Estimates for ideal, clean interfaces

formula, method, remark, work of interfacial separation per unit area [J m-2]
Pd(111) coating on TaSi2(0001), ML-r²SCAN+rVV10, "this method has passed no lab check, and failed one on pairs that react", 4.5